Machine-learning estimates, not calculations

According to estimated r²SCAN+rVV10, the bcc W (110)/V3B2 (100) interface has an ideal work of separation (W_sep) of 5.95 J m-2.
According to estimated r²SCAN+rVV10, a Be (0001)/YSi (111) (CrB type) stack (remark: this method has passed no lab check, and failed one on pairs that react) has a separation work of 2.1 J m-2.
At the estimated r²SCAN+rVV10 level, the rhombohedral LaAlO3 (01-12)/Bi2GeO5 (100) interface shows an ideal work of separation (W_sep) of 1.93 J m-2.
At the estimated r²SCAN+rVV10 level, the Hf5Si3 (10-10)/Ca3WO6 (010) interface (remark: this method failed a lab check: work of separation) shows an ideal work of separation (W_sep) of 2.88 J m-2.
At the estimated r²SCAN+rVV10 level, a Nb (110)/N-ended Ti3AlN (111) (antiperovskite type) stack (remark: this method has passed no lab check, and failed one on pairs that react) shows a separation work of 4.44 J m-2.
According to estimated r²SCAN+rVV10, the LuPd (110)/GaAs (110) interface (remark: this method failed a lab check: work of separation) has an ideal work of separation (W_sep) of 1.85 J m-2.
According to estimated r²SCAN+rVV10, F-43m ZrCoBi(110) on I4/mmm Ca4P2O(001) has an ideal work of separation (W_sep) of 1.14 J m-2.
According to estimated r²SCAN+rVV10, the HfGe2 (021)/Os (10-10) interface has an ideal work of separation (W_sep) of 3.9 J m-2.